Surrogate-model predictions

ML-r²SCAN+rVV10 run on film of NiSi2 (111) on TiSb2 (112) finished: ideal work of separation = 1.52 J/m^2
ML-r²SCAN+rVV10 run on film of Yb (100) on Cr2AlC (0001) finished: ideal work of separation = 2.41 J/m^2
ML-r²SCAN+rVV10 run on film of NbP (001) on AlInP2 (100) [zincblende (110)] (remark: this method failed a lab check: work of separation) finished: ideal work of separation = 2.77 J/m^2
ML-r²SCAN+rVV10 run on film of YCu5 (10-10) on SrO (100) (remark: this method failed a lab check: work of separation) finished: ideal work of separation = 1.02 J/m^2
ML-r²SCAN+rVV10 run on film of NdPt2 (100) on Hf5Ge3 (10-10) finished: ideal work of separation = 3.8 J/m^2
ML-r²SCAN+rVV10 run on Pm-3m YAg(100) on F-43m InP(100) (remark: this method failed a lab check: work of separation) finished: ideal work of separation = 3.16 J/m^2
ML-r²SCAN+rVV10 run on film of Sc3InN (100) on AgYTe2 (001) (remark: this method failed a lab check: work of separation) finished: ideal work of separation = 1.5 J/m^2
ML-r²SCAN+rVV10 run on Pnma HfSi(210) on Pnma SrGd2O4(001) (remark: this method failed a lab check: work of separation) finished: ideal work of separation = 1.1 J/m^2
ML-r²SCAN+rVV10 run on R3c BiFeO3(11-20) on P-43m Cu3TaS4(110) finished: ideal work of separation = 1.01 J/m^2
ML-r²SCAN+rVV10 run on film of TaN (10-10) (P-62m) on ferroelectric orthorhombic ZrO2 (110) (remark: this method failed a lab check: work of separation) finished: ideal work of separation = 3.49 J/m^2
ML-r²SCAN+rVV10 run on film of Cu (100) on Pt2Si (101) finished: ideal work of separation = 2.92 J/m^2
ML-r²SCAN+rVV10 run on film of HfB2 (10-11) on CuCl (110) (remark: this method failed a lab check: work of separation) finished: ideal work of separation = 1.68 J/m^2